Surrogate-model predictions

Within ML-estimated HSE06, a vacancy on the Al sublattice adjacent to a single Al vacancy in theta-Al2O3 (C2/m) (remark: shallow levels aren't counted) is found to have a 0/-1 ionization level above the VBM of 1.4 eV.

Within surrogate r2SCAN, Bi migration by the interstitial mechanism in ZrO2 (P42/nmc) (tetragonal, charge +5) is found to have an energy barrier for diffusion (excluding formation) of 2.82 eV.

P on As's site next to Si on As's site in cubic BAs (F-43m) was studied in estimated HSE06, where its binding energy when E_F lies at mid-gap equals -0.05 eV.

Within ML-estimated HSE06, a vacancy of Ti next to a vacancy of Ti in rutile TiO2 (P42/mnm) is found to have a Fermi-level-dependent binding energy at the host's own trapped hole's level of 0.62 eV.

Within estimated HSE06, Sr on the Al sublattice immediately neighbouring the Re_Al substitutional defect in wurtzite AlN is found to have a binding energy with the Fermi level at mid-gap of 0.8 eV.

Nb in place of one Ga atom beside Li at a Ga site in wurtzite GaN was studied in ML-HSE06, where its binding energy, neutral complex from neutral partners equals 5.29 eV.

Within ML-estimated HSE06, the P_O-V_O pair in HfO2 (Pca21) is found to have a binding energy (positive if they attract) (P_O(+3) + v_O(+2) → P_O–v_O(+5)) of 0.04 eV.

Within ML-r2SCAN, Sb migration by the interstitial mechanism in BeO (P63mc) (wurtzite, charge +3) is found to have a rate-limiting migration barrier of 2.61 eV.

Within ML-estimated HSE06, the first-neighbour pair formed by the Fe_i defect and a vacancy on the O sublattice in orthorhombic Si2N2O is found to have a binding energy in the neutral charge state of 1.36 eV.

Mn on Ga's site next to Ti on Ga's site in zinc-blende GaSb was studied in ML-predicted HSE06 (remark: shallow levels aren't counted), where its transition level above valence band (+1/0) equals 0 eV.

Within estimated HSE06, interstitial Mg atoms, q = 0 in C (diamond-cubic) is found to have a long-range migration barrier of 2.02 eV.

Be on C's site next to interstitial F in 3C-SiC was studied in ML-predicted HSE06, where its binding energy for Be_C(-1) + F_i(+1) → Be_C–F_i(0) equals 2.89 eV.

The C_Ge-H_i pair in zinc-blende SiGe (F-43m) (an ordered alloy) was studied in ML-HSE06, where its pair binding energy at total charge +1 equals 0.83 eV.

Within estimated r2SCAN, the Se_O–V_O complex in charge state 0 in Ga2O3 (β-phase) is found to have a migration barrier of 3.71 eV.

Within surrogate r2SCAN, the La_Ni–V_Ni complex in fluorite-type NiSi2 is found to have a migration barrier of 3.7 eV.

Within ML-predicted HSE06, Zn on the Ga sublattice and substitutional Se on the O site on neighbouring sites in InGaZnO4 (P2/m) (an ordered alloy) is found to have a binding energy (positive if they attract) (Se_O(+3) + Zn_Ga(0) → Se_O–Zn_Ga(+3)) of 2.42 eV.

Ni at an interstitial site with Ga occupying one O site as its nearest neighbour in bixbyite In2O3 was studied in ML-predicted HSE06, where its binding energy of the 0 complex equals 1.24 eV.

A nearest-neighbor pair of an extra, interstitial F atom and a Si_In substitution in zinc-blende InP was studied in surrogate HSE06 (remark: shallow levels aren't counted), where its transition level above valence band (+2/0) equals 0.08 eV.

The In_Ge-K_i complex in alpha-Ge was studied in surrogate HSE06, where its binding energy for E_F pinned at the conduction band's bottom equals 0.43 eV.

Vacancy-mediated As diffusion in La2O3 (P-3m1) (hexagonal, on O's site, paired with a vacancy of O, charge +1) was studied in estimated r2SCAN, where its migration barrier equals 1.25 eV.

A complex of substitutional Si on the B site and Lu occupying one B site at nearest-neighbour separation in bulk hexagonal BN was studied in surrogate HSE06 (remark: shallow levels aren't counted), where its +1/0 level relative to the VBM equals 3.3 eV.

N substituting for O and one Li atom in an interstitial position side by side in rhombohedral LaAlO3 (R-3c) was studied in surrogate HSE06, where its binding energy when E_F lies at the conduction band's bottom equals 0.36 eV.

Within ML-estimated r2SCAN, interstitial N atoms, q = +3 in cuprite Cu2O is found to have a migration barrier of 0.98 eV.

Interstitial As atoms [+1] in WS2 (P63/mmc) (bulk 2H) was studied in ML-r2SCAN, where its migration enthalpy equals 0.95 eV.